# Values estimated by a neural network for real and hypothetical materials

ML-r2SCAN meta-GGA run on (10-11)-oriented SrCaS2 surface (R-3m, no. 166) finished: E_vac − E_VBM = 4.60 eV